These calculated values have been blurred a little, so none is exact

Calculations on a complex of a substitutional Sn atom and a substitutional P atom in diamond (carbon) with approximate HSE yield a binding energy Eb (P_C[+] + Sn_C[0] ⇌ (P_C-Sn_C)[+], energy cost of separating the pair) of -2.2 eV. With approximate HSE, we obtain for Mg on Zr's site next to Y on Zr's site in monoclinic ZrO2 [P21/c] (remark: the host may rearrange around Mg_Zr(+1)) a binding energy Eb (Mg_Zr[+] + Y_Zr[−] ⇌ (Mg_Zr-Y_Zr)[0], energy cost of separating the pair) of 0.5 eV. With approximate HSE, we obtain for Hf on In's site next to Hf on In's site in InGaZnO4 [P2/m] (an ordered alloy) a binding energy Eb (Hf_In[+] + Hf_In[+] ⇌ (Hf_In-Hf_In)[2+], energy cost of separating the pair) of -0.01 eV. With approximate HSE, we obtain for a complex of substitutional Y on the Zr site and substitutional N on the O site in monoclinic ordered Hf₀.₅Zr₀.₅O₂ [Pc, #7] (atomically ordered alloy) (remark: the host may rearrange around N_O–Y_Zr(+4); N_O–Y_Zr(+4) may not be converged; the host may rearrange around N_O(+5); N_O(+5) may not be converged) a binding energy Eb (N_O[5+] + Y_Zr[−] ⇌ (N_O-Y_Zr)[4+], energy cost of separating the pair) of 0.77 eV. Calculations on a complex of substitutional Si on the Hf site and substitutional C on the O site in orthorhombic HfO₂ (hafnium oxide) [Pca2₁, #29] with approximate HSE (remark: the host may rearrange around C_O–Si_Hf(+6); C_O–Si_Hf(+6) may not be converged; the host may rearrange around C_O(+6); C_O(+6) may not be converged) yield a binding energy Eb (C_O[6+] + Si_Hf[0] ⇌ (C_O-Si_Hf)[6+], energy cost of separating the pair) of 2.22 eV. With approximate HSE, we obtain for a complex of O at an interstitial site and F at an interstitial site in 4H-silicon carbide a binding energy Eb (Fᵢ[+] + Oᵢ[0] ⇌ (Fᵢ-Oᵢ)[+], energy cost of separating the pair) of 1.42 eV. With approximate HSE, we obtain for a complex of a substitutional C atom and a substitutional Al atom in diamond-cubic germanium [Fd-3m, #227] a binding energy Eb (Al_Ge[−] + C_Ge[0] ⇌ (Al_Ge-C_Ge)[−], energy cost of separating the pair) of 0.38 eV. Calculations on a complex of the Ge vacancy and substitutional Sb on the Ge site in rutile germanium dioxide with approximate HSE (remark: the host may rearrange around Sb_Ge–v_Ge(+3); a lower state of Sb_Ge–v_Ge(+3) may be missing; v_Ge(0) can rearrange into a lower defect; the host may rearrange around v_Ge(0); v_Ge can rearrange into a lower defect) yield a binding energy Eb (Sb_Ge[+] + V_Ge[0] + 2 h⁺ ⇌ (Sb_Ge-V_Ge)[3+], energy cost of separating the pair) of 1.72 eV. Calculations on a complex of Co at an interstitial site and a substitutional Al atom in c-silicon with approximate HSE yield a binding energy Eb (neutral defects, energy cost of separating the pair) of 1.32 eV. With approximate HSE, we obtain for a complex of substitutional Ge on the Al site and substitutional Ca on the Al site in wurtzite aluminum nitride a binding energy Eb (Ca_Al[−] + Ge_Al[+] ⇌ (Ca_Al-Ge_Al)[0], energy cost of separating the pair) of 0.18 eV. With approximate HSE, we obtain for a complex of H at an interstitial site and the O vacancy in cubic yttrium oxide (remark: the atom fills the vacancy) a binding energy Eb (neutral defects, energy cost of separating the pair) of 3.23 eV. With approximate HSE, we obtain for a complex of substitutional Zr on the Ga site and substitutional C on the O site in beta-gallium oxide [C2/m, #12] (remark: C_O–Zr_Ga(+5) has rearranged away from the named sites; C_O–Zr_Ga(+5) may not be converged) a binding energy Eb (C_O[4+] + Zr_Ga[+] ⇌ (C_O-Zr_Ga)[5+], energy cost of separating the pair) of -1.75 eV. With approximate HSE, we obtain for an oxygen divacancy in rutile (titanium dioxide) (remark: sensitive to the host's soft mode; v_O–v_O(+4) may not be converged) a binding energy Eb (V_O[2+] + V_O[2+] ⇌ (V_O-V_O)[4+], energy cost of separating the pair) of 0.12 eV. With approximate HSE, we obtain for Ga on Al's site next to N on O's site in alpha-Al2O3 [R-3c] a binding energy Eb (Ga_Al[0] + N_O[0] ⇌ (Ga_Al-N_O)[0], energy cost of separating the pair) of 0.42 eV. With approximate HSE, we obtain for a complex of the Ga vacancy and substitutional F on the N site in wurtzite gallium nitride a binding energy Eb (F_N[2+] + V_Ga[3−] ⇌ (F_N-V_Ga)[−], energy cost of separating the pair) of 4.77 eV. Calculations on interstitial H next to interstitial O in α-quartz SiO2 [P3221] with approximate HSE yield a binding energy Eb (neutral defects, energy cost of separating the pair) of 3.62 eV. With approximate HSE, we obtain for a complex of the N vacancy and substitutional Si on the B site in cubic boron nitride (remark: v_N can rearrange into a lower defect) a binding energy Eb (neutral defects, energy cost of separating the pair) of 6.07 eV. With approximate HSE, we obtain for a complex of substitutional Ti on the Si site and substitutional C on the Si site in β-silicon nitride [P6₃/m, #176] a binding energy Eb (C_Si[0] + Ti_Si[0] ⇌ (C_Si-Ti_Si)[0], energy cost of separating the pair) of 0.12 eV. Calculations on a complex of substitutional P on the Si site and substitutional La on the Hf site in hafnon (hafnium silicate) with approximate HSE (remark: La_Hf–P_Si(-4) has rearranged away from the named sites; some electrons of La_Hf–P_Si(-4) may be the host's own; La_Hf–P_Si(-4) may not be converged; some electrons of P_Si(-3) may be the host's own) yield a binding energy Eb (La_Hf[−] + P_Si[3−] ⇌ (La_Hf-P_Si)[4−], energy cost of separating the pair) of -0.66 eV.